At the ML-r²SCAN+U level, CsBaMnF$_{4}$ [No. 62] (remark: without LO-TO splitting) shows a highest phonon wavenumber at q = 0 (without LO–TO splitting) of 415 cm^-1.
According to ML-r2SCAN, BaHf(BO3)2 [R-3] (remark: without LO-TO splitting) has a highest phonon wavenumber at q = 0 (without LO–TO splitting) of 1279 cm^-1.
At the ML-r2SCAN level, RbZnAg$_{2}$BSe$_{4}$ [No. 62] (remark: without LO-TO splitting) shows a highest phonon wavenumber at q = 0 (without LO–TO splitting) of 654 cm^-1.
At the ML-r²SCAN+U level, Cs$_{2}$V$_{4}$O$_{9}$ [No. 122] (remark: without LO-TO splitting) shows a highest phonon wavenumber at q = 0 (without LO–TO splitting) of 1011 cm^-1.
At the ML-r2SCAN level, Tb$_{2}$Ga$_{2}$SeO$_{8}$ [No. 62] (remark: without LO-TO splitting) shows a highest phonon wavenumber at q = 0 (without LO–TO splitting) of 799 cm^-1.
At the ML-r2SCAN level, Cd3Hg2C5N10 [P4mm] (remark: without LO-TO splitting) shows a highest phonon wavenumber at q = 0 (without LO–TO splitting) of 2267 cm^-1.
According to ML-r2SCAN, magnesium metastannate (MgSnO$_{3}$) [No. 63] (remark: without LO-TO splitting) has a highest phonon wavenumber at q = 0 (without LO–TO splitting) of 723 cm^-1.
At the ML-r²SCAN+U+rVV10 level, CsK$_{2}$RbMn$_{2}$Cl$_{8}$ [No. 14] (remark: without LO-TO splitting) shows a highest phonon wavenumber at q = 0 (without LO–TO splitting) of 300 cm^-1.
At the ML-r²SCAN+U level, SrZnNi(AsO$_{4}$)$_{2}$ [No. 2] (remark: without LO-TO splitting) shows a highest phonon wavenumber at q = 0 (without LO–TO splitting) of 884 cm^-1.
According to ML-r²SCAN+rVV10, Cs$_{2}$HgSiTe$_{4}$ [No. 2] (remark: without LO-TO splitting) has a highest phonon wavenumber at q = 0 (without LO–TO splitting) of 369 cm^-1.
At the ML-r2SCAN level, SrMn2O4(O2)2 [Fddd] (remark: without LO-TO splitting) shows a highest phonon wavenumber at q = 0 (without LO–TO splitting) of 1015 cm^-1.
At the ML-r2SCAN level, InB$_{4}$O$_{7}$ [No. 31] (remark: without LO-TO splitting) shows a highest phonon wavenumber at q = 0 (without LO–TO splitting) of 1286 cm^-1.
According to ML-r2SCAN, MgPdF6 [R-3] (remark: without LO-TO splitting) has a highest phonon wavenumber at q = 0 (without LO–TO splitting) of 611 cm^-1.
According to ML-r²SCAN+rVV10, C$_{4}$H$_{4}$CuAs$_{4}$O$_{6}$ [No. 53] (remark: without LO-TO splitting) has a highest phonon wavenumber at q = 0 (without LO–TO splitting) of 3196 cm^-1.
According to ML-r²SCAN+rVV10, GaAsHI [No. 2] (remark: without LO-TO splitting) has a highest phonon wavenumber at q = 0 (without LO–TO splitting) of 2255 cm^-1.
At the ML-r²SCAN+rVV10 level, SbAsSe$_{4}$ [No. 24] (remark: without LO-TO splitting) shows a highest phonon wavenumber at q = 0 (without LO–TO splitting) of 275 cm^-1.
According to ML-r²SCAN+U, TlFeP$_{3}$O$_{9}$ [No. 1] (remark: without LO-TO splitting) has a highest phonon wavenumber at q = 0 (without LO–TO splitting) of 1272 cm^-1.
At the ML-r²SCAN+rVV10 level, Tl$_{8}$Cr$_{4}$SiNi$_{3}$Te$_{16}$ [No. 52] (remark: without LO-TO splitting) shows a highest phonon wavenumber at q = 0 (without LO–TO splitting) of 325 cm^-1.
According to ML-r2SCAN, Ti$_{2}$PoO$_{6}$ [No. 11] (remark: without LO-TO splitting) has a highest phonon wavenumber at q = 0 (without LO–TO splitting) of 801 cm^-1.
According to ML-r²SCAN+rVV10, BaCu2S3 [Immm] (remark: without LO-TO splitting) has a highest phonon wavenumber at q = 0 (without LO–TO splitting) of 346 cm^-1.
At the ML-r²SCAN+rVV10 level, Ag$_{3}$VTeO$_{3}$ [No. 4] (remark: without LO-TO splitting) shows a highest phonon wavenumber at q = 0 (without LO–TO splitting) of 808 cm^-1.
According to ML-r²SCAN+U, Fe$_{3}$Ag$_{3}$MoF$_{13}$ [No. 62] (remark: without LO-TO splitting) has a highest phonon wavenumber at q = 0 (without LO–TO splitting) of 556 cm^-1.
At the ML-HSE06 level, BaCdTi$_{2}$O$_{6}$ [No. 225] (remark: without LO-TO splitting) shows a highest phonon wavenumber at q = 0 (without LO–TO splitting) of 777 cm^-1.
At the ML-r²SCANh level, Cu2MgSiSe3S [Cm] (remark: without LO-TO splitting) shows a highest phonon wavenumber at q = 0 (without LO–TO splitting) of 460 cm^-1.